Surrogate-model predictions

With ML-r²SCAN+rVV10, we obtain for RbSmO2(0001) on BiPO4(10-10) an ideal work of separation (W_sep) of 0.55 J/m².

Calculations on TaIr3(111) on Ti3SiC2(0001) with ML-r²SCAN+rVV10 yield an ideal work of separation (W_sep) of 5.64 J/m².

Calculations on TaGe2(0001) on YAg(111) with ML-r²SCAN+rVV10 yield an ideal work of separation (W_sep) of 2.48 J/m².

Calculations on the CuPd(110)–Ta2Si(101) interface with ML-r²SCAN+rVV10 (remark: this method has passed no lab check, and failed one on pairs that react) yield a separation work of 4.31 J/m².

Calculations on Ru2B3(10-11) on AlB2(0001) with ML-r²SCAN+rVV10 yield an ideal work of separation (W_sep) of 4.03 J/m².

With ML-r²SCAN+rVV10, we obtain for the Ga(010)–ZnTiO3(10−14) interface (remark: this method failed a lab check: a work of adhesion's change between two substrates) a separation work of 0.85 J/m².

With ML-r²SCAN+rVV10, we obtain for RuO2(100) on Ag2F(01-11) an ideal work of separation (W_sep) of 1.33 J/m².

With ML-r²SCAN+rVV10, we obtain for Pm-3m YbIn(110) on R-3m RbTmO2(10-14) (remark: this method failed a lab check: work of separation) an ideal work of separation (W_sep) of 1.12 J/m².

Calculations on GdAlO3(100) on GaSb(110) with ML-r²SCAN+rVV10 yield an ideal work of separation (W_sep) of 0.51 J/m².

Calculations on Mo3B2(110) on MgPd(110) with ML-r²SCAN+rVV10 yield an ideal work of separation (W_sep) of 3.85 J/m².

With ML-r²SCAN+rVV10, we obtain for Fm-3m TaN(100) on I4/mmm SrGa4(103) an ideal work of separation (W_sep) of 1.34 J/m².

With ML-r²SCAN+rVV10, we obtain for LiZn(110) on rhombohedral Ga2O3(0001) (remark: this method failed a lab check: work of separation) an ideal work of separation (W_sep) of 1.99 J/m².

Calculations on Au(100) on ZrW2(110) with ML-r²SCAN+rVV10 yield an ideal work of separation (W_sep) of 4.31 J/m².

With ML-r²SCAN+rVV10, we obtain for the Sb(0001)–VN(001) interface (remark: this method has passed no lab check, and failed one on pairs that react) a separation work of 0.8 J/m².

Calculations on NbAs(001) on LaMg2(100) with ML-r²SCAN+rVV10 yield an ideal work of separation (W_sep) of 2.87 J/m².

Calculations on Pm-3m MgPd(110) on P63/mcm Hf5Al3N(10-10) with ML-r²SCAN+rVV10 yield an ideal work of separation (W_sep) of 3.21 J/m².

Calculations on Fddd SrN6(001) on P4/nmm SrHBr(001) with ML-r²SCAN+rVV10 yield an ideal work of separation (W_sep) of 0.32 J/m².

Calculations on Ti2GaN(0001) on Ga(001) with ML-r²SCAN+rVV10 yield an ideal work of separation (W_sep) of 3.84 J/m².

Calculations on VIr3(100) on MnGa(001) with ML-r²SCAN+rVV10 yield an ideal work of separation (W_sep) of 5.97 J/m².

Calculations on F-43m VFeSb(110) on P63/mmc MoS2(0001) with ML-r²SCAN+rVV10 yield an ideal work of separation (W_sep) of 0.81 J/m².

With ML-r²SCAN+rVV10, we obtain for trigonal La2O3(01-11) on SnSe2(0001) an ideal work of separation (W_sep) of 0.47 J/m².

Calculations on K2PdCl4(100) on KDyS2(0001) with ML-r²SCAN+rVV10 yield an ideal work of separation (W_sep) of 0.78 J/m².

With ML-r²SCAN+rVV10, we obtain for LaGa2(10-11) on rhombohedral GeTe(11-20) (remark: this method failed a lab check: work of separation) an ideal work of separation (W_sep) of 1.25 J/m².

With ML-r²SCAN+rVV10, we obtain for ZrRh3(100) on cubic C(111) (remark: this method failed a lab check: work of separation) an ideal work of separation (W_sep) of 5.19 J/m².

With ML-r²SCAN+rVV10, we obtain for FeSn(0001) on TmTl(111) an ideal work of separation (W_sep) of 2.7 J/m².

Calculations on Sr2GeSe4(010) on BaF2(110) with ML-r²SCAN+rVV10 yield an ideal work of separation (W_sep) of 0.57 J/m².

Calculations on Cu(111) on Cu2SiSe3(010) with ML-r²SCAN+rVV10 (remark: this method failed a lab check: work of separation) yield an ideal work of separation (W_sep) of 1.57 J/m².

Calculations on Fm-3m MgS(100) on Pnma Sr2Sn(100) with ML-r²SCAN+rVV10 yield an ideal work of separation (W_sep) of 0.57 J/m².

Calculations on GeS(001) on TmOI(001) with ML-r²SCAN+rVV10 yield an ideal work of separation (W_sep) of 0.15 J/m².

With ML-r²SCAN+rVV10, we obtain for Mg(0001) on La2Si2O7(011) (remark: this method failed a lab check: work of separation) an ideal work of separation (W_sep) of 0.86 J/m².

Calculations on R-3m TlBiS2(01-12) on P21/c Ba2Bi2O5(100) with ML-r²SCAN+rVV10 yield an ideal work of separation (W_sep) of 0.75 J/m².

With ML-r²SCAN+rVV10, we obtain for Pd3Sn(100) on Zr3Al3C5(0001) an ideal work of separation (W_sep) of 4.01 J/m².